Surrogate-model predictions

P2_1/c MoO2(100) on a Pnna SnWO4(010) substrate by ML-predicted r2SCAN+rVV10 (remark: this method failed a lab check: work of separation) -> ideal work of separation 0.79 J m-2